## amorphous Al53Sb31Y13Ti3 oxide
an ML model of a learned potential results
specific mass: 4.01 g/cm3